# Neural-network predictions for materials that may not exist (not calculations)

Calculations on a neutral As vacancy in (AsH3)(H2O)7(As4O4)4 in P1 (As-rich) with ML-r²SCAN+rVV10 yield a defect formation energy of 1.1 eV. Calculations on Ta-terminated TaB2(0001) (aluminium diboride structure) with a Pt(111) overlayer with ML-r²SCAN+rVV10 (remark: this method failed a lab check) yield a work of separation of 6.1 J m-2. With ML-r²SCAN+rVV10, we obtain for the (111) surface of GaCo in Pm-3m a work function Φ of 4.7 eV. With ML-r²SCAN, we obtain for FeInAl2O6 in Pmc21 a r2SCAN electronic dielectric constant of 4.4. Calculations on the Nb–W antisite pair in Nb3WIr4 in Pmmm (charge: 0) with ML-r²SCAN yield an energy cost of swapping two nearby atoms of -0.2 eV. Calculations on Mg5GaBi3 in P4/mmm with ML-r²SCAN yield a bulk modulus of 40 GPa. With ML-r²SCAN+rVV10, we obtain for the Ag3Sn(100)/YCu5(0001) interface (remark: this method failed a lab check) a work of separation of 2.6 J m-2. Calculations on cobalt in an interstitial position in alpha-BaHf(PO4)2 (in the growth limit that most favours this defect) with ML-r²SCAN with HSE06 band edges (remark: further charges may be stable) yield a defect formation energy at mid-gap of 2.0 eV.